ML estimates (not calculations):

ML-r2SCAN meta-GGA run on DyNbGa (I4mm) finished: K0 = 94 GPa
ML-r2SCAN meta-GGA run on BaMnF5 (barium manganese fluoride) (P1, No. 1) finished: K0 = 47.5 GPa
ML-HSE06 hybrid DFT run on Na2H2C5Br6N3 (P42/n) finished: predicted E_gap = 4.05 eV
ML-HSE06 hybrid DFT run on Si4Ge8Se3S21 (R-3, No. 148) finished: high-frequency dielectric constant = 5.05
ML-r2SCAN meta-GGA run on BaLaGa2 intermetallic (Pmc21, No. 26) finished: Drude plasma frequency = 1.87 eV
ML-r2SCAN meta-GGA run on Ba3Zn4Ga4 intermetallic (Immm, No. 71) finished: Drude plasma frequency = 3.51 eV
ML-HSE06 hybrid DFT run on Al2TeO6 (Pnma, No. 62) finished: high-frequency dielectric constant = 3.34
ML-r2SCAN, from the Fermi surface run on Ti2OsZn (P4/mmm) finished: mean plasma energy ħω_p = 2.72 eV
ML-HSE06 hybrid DFT run on ordered RbGa0.5Al0.5F3 (Fm-3m, No. 225) finished: E_f = -2.99 eV per atom
ML-r2SCAN meta-GGA run on YHfTe2RhO8 (R32, No. 155) (remark: without LO-TO splitting) finished: highest phonon wavenumber at q = 0 (without LO–TO splitting) = 762 cm-1
ML-r2SCAN+rVV10 run on bilayer of Zr2AgS4 (remark: this method failed a lab check) finished: work of separation W_sep = 0.349 J m⁻²
ML-HSE06 + spin-orbit coupling run on CdSe/CdS0.4375Se0.5625 on CdTe(001) (remark: this method failed a lab check) finished: VBO (CdSe relative to CdS0.4375Se0.5625) = 0.08 eV
ML-r2SCAN with HSE06 band edges run on CoGa3/H-terminated diamond(111) interface (remark: this method failed a lab check) finished: Schottky barrier Φn = 4.82 eV
an ML model of a dielectric-dependent hybrid + spin-orbit coupling run on SrGeO3/NaSbO3 heterostructure, coherently strained to (001)-oriented SrTiO3 (remark: this method failed a lab check) finished: CBO (NaSbO3 relative to SrGeO3) = 0.26 eV
an ML model of a learned potential run on amorphous Si80Sr20 oxide finished: density = 2.69 g cm⁻³
ML-r2SCAN meta-GGA run on AuScTe3 (gold scandium telluride) (Cm, No. 8) finished: Drude plasma frequency = 1.87 eV
ML-r2SCAN+rVV10 with HSE06 band edges run on film of CaCl2(010) on tetragonal ZrO2(100) finished: VBO (CaCl2 relative to ZrO2) = 0.32 eV
ML-r2SCAN meta-GGA run on NaSrCoH6 (sodium strontium cobalt hydride) (Ibam, No. 72) finished: electron effective mass m* = 0.88 m₀
ML-B3LYP run on BGaO3 (P63/mmc, No. 194) finished: static k value = 9.8
ML-r2SCAN+D4 run on H2Si2O3 (R-3m, No. 166) finished: E_f = -1.94 eV per atom
ML-r2SCAN+rVV10 run on Ge0.24Te0.43Se0.33 glass (remark: a learned potential made the glass) finished: elastic modulus = 17.3 GPa
ML-HSE06 hybrid DFT run on CuGaTe2 (copper gallium telluride) (I-42d, No. 122), Mg(Ga) (remark: further charges may be stable) finished: charge-state transition level (0/1-) referenced to the VBM = 0.03 eV
ML-DD-RSH-CAM run on Ca5Ge3O11 (P-1, No. 2), N(O) (remark: further charges may be stable) finished: charge-state transition level (0/1-) referenced to the VBM = 3.21 eV
ML-r2SCAN meta-GGA run on ErZn12 on AlN(10-10) finished: interfacial energy γ = 1.94 J m⁻²